Learned estimates of DFT results (not first-principles results).

Formula; Symmetry; Method; Result
K6Sr2Pb6Se2O15; Cm; ML-r²SCAN+SOC; spin splitting of the valence band 0.7 meV
Cu2MgF6; Pnnm, #58; ML-r2SCAN; specific heat cv at 298 K 0.71 J g⁻¹ K⁻¹
V6CN3; R3, #146; ML-r2SCAN; best-axis ρλ 13 ×10⁻¹⁶ Ω m²
CsYS2; P63/mmc, #194; ML-r²SCAN+rVV10 and r²SCAN; stabilisation energy of the electron polaron 67 meV
Zn2AlAs(OH)12; Cm, #8; ML-r²SCAN+rVV10; estimated Eg^dir 4.3 eV
Mg6TaNiIr7; R-3m, #166; ML-r2SCAN; reflectivity (450 nm) 53 %
Ba2RuLa; R3m; ML-r²SCAN+rVV10; spin polarization of the density of states at the Fermi level -3 %
Fr4PdO5; I4; ML-r²SCAN shifted to the HSE06 gap; refractive-index anisotropy at 589 nm 0.8